Learned estimates of DFT results for possibly hypothetical materials:

formula	space group	theory	work function [eV]
V5Fe5Si6(111) slab	Amm2	ML-DFT (r2SCAN)	4.39